Q: What does ML-r2SCAN meta-GGA give for Cu1 Mg4 in I4/m, #87?
A: The ΔH$_f$ is 0.02 eV/atom.